Surrogate-model predictions

crystal; case; method; remark; result
4H-SiC; substitutional Bi on the C sublattice beside B replacing a C atom; ML-HSE06; -; binding energy (positive if they attract) (B_C(0) + Bi_C(+2) → B_C–Bi_C(+2)) 1.08 eV
Si; Cr atom at an interstitial site in charge state 0, diamond-cubic; ML-estimated r2SCAN; -; diffusion barrier 1 eV
α-Al2O3; complex of Na at a site normally held by Al and Ge at a site normally held by Al at nearest-neighbour separation; ML-predicted HSE06; shallow levels aren't counted; ε(0/-1) above the valence band maximum 1.13 eV
monoclinic Ga2O3; W substituting for Ga as a nearest neighbour of Mg on the Ga sublattice; ML-estimated HSE06; shallow levels aren't counted; E(+2/+1) − E_VBM 2.19 eV